Formula  Space group  Case  Theory  Remark  Result
K2CdSiSe4  P1  temperature: 300  ML-r2SCAN+rVV10  -  isotope-pure κph at room temperature, averaged over directions (BTE, r2SCAN) 0.5 W/mK
LaNiGa  P63/mmc  -  ML-r²SCAN  -  electrical resistivity at 300 K 71 micro-ohm cm
Bi2Ir2SeSO8  I-42d  (110) surface  ML-r²SCAN  -  valence band maximum below the vacuum level 5.0 eV
NiB on ZnO(000-1)  -  -  ML-r2SCAN with HSE06 band edges  this method failed a lab check  electron Schottky barrier -0.1 eV
Tl impurity in Ni at T = 650 K  -  -  ML-r²SCAN  -  grain-boundary segregation free energy ΔG_seg -1.0 eV
non-crystalline tellurium titanium bismuth hafnium oxide (Te0.33Ti0.26Bi0.21Hf0.2O1.895)  -  -  ML-r2SCAN with HSE06's shift  a learned potential made the glass; this method failed a lab check  estimated Tauc band gap 3.7 eV
Li6Sn8AsBr24  C2/c  (100) surface plane  ML-r²SCAN  -  valence band maximum below the vacuum level 6.0 eV
HfIrAl  Pnma  (011) surface plane  ML-r²SCAN  -  vacuum work function 3.8 eV
Mg4Nb3Ga12Sb4Rh21  Amm2  -  ML-r²SCAN  -  ΔEf -0.6 eV per atom
AlTaO4  Pnc2  (010) surface plane, from the bulk band edges  ML-r²SCAN  -  valence band maximum below the vacuum level 8.4 eV
monoclinic LuNbO4(010)/half-Heusler VFeSb(110) interface  -  -  ML-r2SCAN+rVV10 with HSE06 band edges  -  valence band offset ΔEv (positive if lower in the substrate) -3.7 eV
AlCo on amorphous ZrO2  -  -  ML-r²SCAN  a learned potential made the glass  unrelaxed work of separation 2.4 J m⁻²